Neural-network predictions for materials that may not exist (not calculations)

cubic ordered Zr3Zn0.5Mg0.5 in No. 230
functional: ML-r²SCAN
interband ε2 (5 eV): 6.36

Cu5P2Sb2 in C2/m
functional: ML-r²SCAN
interband ε2 (5 eV): 8.5

tetragonal Ba5Zn4Ga in No. 123
functional: ML-r²SCAN
interband ε2 (5 eV): 3.46

HfCuGa in P63/mmc
functional: ML-r²SCAN
interband ε2 (5 eV): 11.9

tetragonal YRuPdCu2 in No. 119
functional: ML-r²SCAN
interband ε2 (5 eV): 6.90

orthorhombic Ti4Fe3Ir in No. 47
functional: ML-r²SCAN
interband ε2 (5 eV): 11.9

monoclinic VGe2IrPd3 in No. 6
functional: ML-r²SCAN
interband ε2 (5 eV): 8.8

orthorhombic Sr2LiSc4Al5Ir in No. 63
functional: ML-r²SCAN
interband ε2 (5 eV): 6.47

triclinic Ni3Al2 in No. 2
functional: ML-r²SCAN
interband ε2 (5 eV): 9.3

tetragonal MgNiCuGe2 in No. 119
functional: ML-r²SCAN
interband ε2 (5 eV): 7.95

tetragonal Ba2Pt4VGa3 in No. 115
functional: ML-r²SCAN
interband ε2 (5 eV): 6.30

Ca7Cu5Si7Ni3 in Pm
functional: ML-r²SCAN
interband ε2 (5 eV): 6.37

hexagonal CrNi5 in No. 189
functional: ML-r²SCAN
interband ε2 (5 eV): 6.83

monoclinic Nb2FeTe4 in No. 12
functional: ML-r²SCAN
interband ε2 (5 eV): 11.1

Y4Se3 in C2/m
functional: ML-r²SCAN
interband ε2 (5 eV): 5.16

Sr2Ag4ZnB3 in P-4m2
functional: ML-r²SCAN
interband ε2 (5 eV): 3.89

cubic CuPd5Te8 in No. 216
functional: ML-r²SCAN
interband ε2 (5 eV): 4.44

cubic Ti2WAl in No. 225
functional: ML-r²SCAN
interband ε2 (5 eV): 10.3

tetragonal Ti6CoAu in No. 139
functional: ML-r²SCAN
interband ε2 (5 eV): 7.09

HfRuRhCu in Pmmm
functional: ML-r²SCAN
interband ε2 (5 eV): 10.5

orthorhombic ScZr2Ge in No. 63
functional: ML-r²SCAN
interband ε2 (5 eV): 8.8

tetragonal Y2LaPt3Ga4 in No. 115
functional: ML-r²SCAN
interband ε2 (5 eV): 7.80

cubic CuZnFe6 in No. 200
functional: ML-r²SCAN
interband ε2 (5 eV): 5.86

Sc3Ir2PdAl3 in P-62m
functional: ML-r²SCAN
interband ε2 (5 eV): 8.11